Estimates, from a fitted model

Columns: ML-estimated forbidden gap [electron volts]; ML-estimated thermal conductivity [W m⁻¹ K⁻¹]; ML-estimated heat of formation [eV/atom]; ML-estimated modulus of elasticity [GPa]
AlAg(WO4)2 is 3.16 1.8 -2.21 140
Al3P2As is 2.22 29 -0.76 120
Cs2CuS2 is 2.17 0.73 -1.00 22
Ba5Ga4S7Se4 is 2.88 1.0 -1.71 54
Lu0.3Tm0.7CoO4 is 1.42 3.3 -2.23 170
Fe2O0.9S2.1 is 0.91 4.3 -0.79 75
AlInPb2Se5S2 is 1.41 0.52 -0.58 37
CaZrO0.31Se2.69 is 1.51 1.1 -1.97 79
K0.1Cs0.9ClO3 is 7.62 0.9 -0.86 20
Lu0.15Bi0.85I is 0.63 0.46 -0.57 22
Sb2S0.9O2.1 is 2.57 1.8 -1.12 47
CrBi2(BaO2)6 is 1.90 0.9 -2.47 67
C0.97Al0.03 is 2.79 290 0.04 420
Ta2HfO7 is 3.94 3.2 -3.28 240
YH5S2O8 is 6.98 1.5 -1.64 40
CrRb2S4 is 1.62 1.1 -1.02 19